Machine-learning estimates, not calculations

Formula  Theory  Remark  Work of separation [J/m²]
trigonal Ni₂In₃ (0001) on top of orthorhombic Pt₃Ge₂ (100)  ML-predicted r2SCAN+rVV10  -  2.84
tetragonal Bi₂O₂Te (103) on top of rock-salt KH (110)  ML-predicted r2SCAN+rVV10  -  0.64
orthorhombic Mo₂C (101) on top of orthorhombic InS (101)  ML-predicted r2SCAN+rVV10  this method failed a lab check: work of separation  2.45
Pa-3 PdAs2(110) on P63/m Ti3Se4(10-10)  ML-predicted r2SCAN+rVV10  -  1.36
hexagonal NiSb (101̄1) on top of tetragonal PbTiO₃ (100)  ML-predicted r2SCAN+rVV10  this method failed a lab check: work of separation  1.48
orthorhombic Ta₅B₆ (010) on top of cubic Mg₂Sn (110)  ML-predicted r2SCAN+rVV10  this method failed a lab check: work of separation  2.39
cubic Rb₂S (110) on top of half-Heusler YNiSb (110)  ML-predicted r2SCAN+rVV10  -  0.97
cubic TmMg (110) on top of rock-salt ThP (100)  ML-predicted r2SCAN+rVV10  -  1.77
tetragonal Nb₅Si₃ (110) on top of α-W (110)  ML-predicted r2SCAN+rVV10  -  5.04
cubic YB₁₂ (100) on top of hexagonal ZnO (101̄0)  ML-predicted r2SCAN+rVV10  this method failed a lab check: work of separation  2.32
P4/nmm LaOF(001) on Fd-3m ZnGa2O4(100)  ML-predicted r2SCAN+rVV10  -  2.35
tetragonal NbPd₃ (112) on top of cubic TiIr₃ (111)  ML-predicted r2SCAN+rVV10  -  5.2
NaCl-type LaBi (100) on top of tetragonal BaS₃ (001)  ML-predicted r2SCAN+rVV10  this method failed a lab check: work of separation  1.45
hexagonal WN (0001) on top of L10 MnPt (001)  ML-predicted r2SCAN+rVV10  -  5.27
cubic NdB₆ (111) on top of fluorite-type PrH₂ (111)  ML-predicted r2SCAN+rVV10  -  1.51
Li (110)/Pb-terminated tetragonal perovskite-structured PbTiO₃ (100)  ML-predicted r2SCAN+rVV10  this method failed a lab check: a work of adhesion's change between two substrates  1